Rough figures, taken from calculations and perturbed at random.

The metastable (0/-) defect level above the top of the valence band that approximate HSE assigns to the magnesium–chlorine complex (Mg_{Zr}–Cl_{O}) in m-ZrO2 is about 0.8 eV.
We report the approximate HSE complex binding energy for neutral pair from neutral constituents (isolated defects minus complex) for an oxygen-vacancy complex (V_{C}–O_{C}) in diamond (C) as 4.98 eV.
The approximate r²SCAN prediction for the solute-vacancy binding energy (positive when binding is favorable) of the palladium–vacancy pair moving on the iridium sublattice in Ir (Fm-3m, cubic, fcc) is about 0.1 eV.
The complex binding energy for neutral pair from neutral constituents (isolated defects minus complex) obtained with approximate HSE for the tin–chlorine complex (Sn_{Zn}–Cl_{O}) in wurtzite ZnO (P6_3mc, hexagonal) is -0.73 eV.
If you need the (-/2-) defect level above the top of the valence band for the nitrogen–lanthanum complex (N_{O}–La_{Zr}) in ZrSiO4 (I4_1/amd, tetragonal), approximate r²SCAN gives about 2.23 eV.
The table lists the approximate HSE metastable (+/0) defect level above the top of the valence band for the tungsten–carbon complex (W_{Hf}–C_{O}) in baddeleyite-type HfO2 (remark: C_O–W_Hf can rearrange into a lower defect) as about 2.2 eV.
Turning to the hydrogen–boron complex (H_{i}–B_{Ge}) in Ge-I (remark: at or just beyond a band edge in HSE06), the approximate r²SCAN (0/2-) defect level above the top of the valence band amounts to about 0.68 eV.
Evaluating the complex binding energy for neutral pair from neutral constituents (isolated defects minus complex) for Ba on Hf's site next to W on Hf's site in monoclinic HfO2 (P21/c) (remark: the host may rearrange around Ba_Hf(0)) with approximate HSE gives 4.8 eV.
Q: What is the approximate HSE complex binding energy for neutral pair from neutral constituents (isolated defects minus complex) for the oxygen–indium complex (O_{i}–In_{Ge}) in diamond-cubic Ge? A: -0.5 eV.
Density functional theory with approximate HSE puts the complex binding energy for (N_{O}-H_{i})³⁺ from N_{O}²⁺ + H_{i}⁺ (isolated defects minus complex) for N on O's site next to interstitial H in beta-Ga2O3 (C2/m) at -0.56 eV.
Evaluating the φBp for a W2B/Ge(111) Schottky junction (remark: this method failed its lab check) with approximate r2SCAN with HSE06 band edges gives about 0.2 eV.
Within approximate r²SCAN, the energy change on moving the impurity from bulk silicon to the interface for a substitutional P impurity (Ge or Si site) at the Si0.5Ge0.5-on-Si(111) interface (2D concentration of 1.95×10¹⁴ atoms per cm²) (remark: the alloy is an ordered stand-in) comes to -0.04 eV.
According to approximate r²SCAN, the grain boundary segregation free energy for In solute in Ru at 400 K equals about -0.86 eV.
[approximate HSE] The E_mig within the (0 0 1) plane for interstitial aluminum diffusion in BN (P6_3/mmc, hexagonal, hexagonal, 3+ charge state) is about 0.66 eV.
Turning to Ca on Hf's site next to S on O's site in monoclinic HfO2 (P21/c), the approximate HSE metastable (-/2-) defect level below the bottom of the conduction band amounts to about 3.08 eV.
